Calculated results with some random noise added

Q: What does approximate HSE06 give for Ge on Si's site next to Ge on Si's site in 4H-SiC?
A: The binding energy (Fermi level at the valence band's top) is -0.1 eV.

Q: What does approximate HSE06 give for a vacancy left by a missing O atom in the first coordination shell of the F-on-O substitution in monoclinic HfO2 in P21/c?
A: The binding energy (positive if they attract) (between neutral defects) is 0.68 eV.

Q: What does approximate HSE06 give for the nearest-neighbour configuration of Fe on the Ga sublattice and C on the N sublattice in wurtzite GaN?
A: The energy lowering upon pairing, C_N(0) + Fe_Ga(0) → C_N–Fe_Ga(0) is 0.85 eV.